{"compound": "Ru5Ge7", "space_group": "I4mm, tetragonal", "system": "Ge_i diffusion, path: the easiest", "method": "ML-r2SCAN on a learned potential's paths", "migration barrier E_m [eV]": 0.48}
{"compound": "Sc11Ge5", "space_group": "Pm-3m", "system": "Sc migration by the vacancy mechanism, path: the easiest", "method": "ML-r2SCAN on a learned potential's paths", "migration barrier E_m [eV]": 0.77}
{"compound": "Eu4OCl6", "space_group": "P6_3mc, hexagonal", "system": "migration of the chlorine vacancy, ion charge: -1, path: the easiest", "method": "ML-HSE06 on a learned potential's paths", "migration barrier E_m [eV]": 0.50}
{"compound": "SrAl2O4 (strontium monoaluminate)", "space_group": "P2_1, monoclinic", "system": "Sr_i diffusion, ion charge: 2, path: the easiest", "method": "ML-HSE06 on a learned potential's paths", "migration barrier E_m [eV]": 1.24}
{"compound": "MnPdO2", "space_group": "R-3m, rhombohedral", "system": "migration of the oxygen vacancy, path: the easiest", "method": "ML-r2SCAN+U on a learned potential's paths", "migration barrier E_m [eV]": 2.76}
{"compound": "MgF2 (magnesium difluoride)", "space_group": "I4_1/amd, tetragonal", "system": "migration of the fluorine vacancy, ion charge: -1, path: the easiest", "method": "ML-HSE06 on a learned potential's paths", "migration barrier E_m [eV]": 0.28}
{"compound": "Pr(HF)(BF4)2F", "space_group": "P21/m", "system": "H migration by the interstitial mechanism, charge: 1, path: the easiest", "method": "ML-HSE06 on a learned potential's paths", "migration barrier E_m [eV]": 0.25}
{"compound": "CaSnO3", "space_group": "I4/mcm", "system": "O migration by the vacancy mechanism, path: the easiest", "method": "ML-r2SCAN on a learned potential's paths", "migration barrier E_m [eV]": 0.64}
{"compound": "Na2Al2Te3S", "space_group": "Cmcm, orthorhombic", "system": "Te_i diffusion, ion charge: 1, path: the easiest", "method": "ML-r2SCAN on a learned potential's paths", "migration barrier E_m [eV]": 0.36}
{"compound": "Lu5Si3", "space_group": "P6_3/mcm, hexagonal", "system": "migration of the lutetium vacancy, path: the easiest", "method": "ML-r2SCAN on a learned potential's paths", "migration barrier E_m [eV]": 1.33}
{"compound": "Ti7SiC8", "space_group": "Fm-3m, cubic", "system": "migration of the carbon vacancy, path: the easiest", "method": "ML-r2SCAN on a learned potential's paths", "migration barrier E_m [eV]": 3.44}
{"compound": "NaTlSr2Br6", "space_group": "R3, rhombohedral", "system": "migration of the thallium vacancy, ion charge: 1, path: the easiest", "method": "ML-r2SCAN+rVV10 on a learned potential's paths", "migration barrier E_m [eV]": 0.81}
{"compound": "Sc6Si10O29", "space_group": "P-1, triclinic", "system": "migration of the oxygen vacancy, ion charge: 1, path: the easiest", "method": "ML-r2SCAN on a learned potential's paths", "migration barrier E_m [eV]": 1.05}
{"compound": "AuLi2AlSe4", "space_group": "I-42m", "system": "Au migration by the vacancy mechanism, charge: 1, path: the easiest", "method": "ML-r2SCAN+rVV10 on a learned potential's paths", "migration barrier E_m [eV]": 0.73}
{"compound": "Cu2InCrP4", "space_group": "I-42m, tetragonal", "system": "Cu_i diffusion, ion charge: 1, path: the easiest", "method": "ML-HSE06 on a learned potential's paths", "migration barrier E_m [eV]": 0.30}
{"compound": "Ba2As2O7", "space_group": "Fd-3m", "system": "Ba migration by the vacancy mechanism, charge: 2, path: the easiest", "method": "ML-r2SCAN on a learned potential's paths", "migration barrier E_m [eV]": 1.31}
{"compound": "Li3Cd8VS12", "space_group": "P-4, tetragonal", "system": "migration of the vanadium vacancy, ion charge: 2, path: the easiest", "method": "ML-HSE06 on a learned potential's paths", "migration barrier E_m [eV]": 1.69}
{"compound": "ZnTiTeO6", "space_group": "P-31c, trigonal", "system": "migration of the zinc vacancy, ion charge: 2, path: the easiest", "method": "ML-r2SCAN on a learned potential's paths", "migration barrier E_m [eV]": 1.66}
{"compound": "Mg2CdTeO2", "space_group": "I4mm, tetragonal", "system": "migration of the magnesium vacancy, ion charge: 2, path: the easiest", "method": "ML-r2SCAN+rVV10 on a learned potential's paths", "migration barrier E_m [eV]": 1.08}
{"compound": "Na4Rh3VS8", "space_group": "R-3m, rhombohedral", "system": "migration of the rhodium vacancy, ion charge: 1, path: the easiest", "method": "ML-HSE06 on a learned potential's paths", "migration barrier E_m [eV]": 1.81}
{"compound": "HfCe3O8", "space_group": "P1, triclinic", "system": "migration of the oxygen vacancy, ion charge: -2, path: the easiest", "method": "ML-HSE06 on a learned potential's paths", "migration barrier E_m [eV]": 0.54}
{"compound": "GaN", "space_group": "Fm-3m", "system": "Ga migration by the interstitial mechanism, charge: 3, path: the easiest", "method": "ML-r2SCAN on a learned potential's paths", "migration barrier E_m [eV]": 0.66}
{"compound": "SrSi2O2N2", "space_group": "Pbcn, orthorhombic", "system": "migration of the strontium vacancy, ion charge: 2, path: the easiest", "method": "ML-r2SCAN on a learned potential's paths", "migration barrier E_m [eV]": 1.21}
{"compound": "Mn2V3F10", "space_group": "C2/m", "system": "F migration by the interstitial mechanism, charge: 1, path: the easiest", "method": "ML-r2SCAN+U on a learned potential's paths", "migration barrier E_m [eV]": 0.36}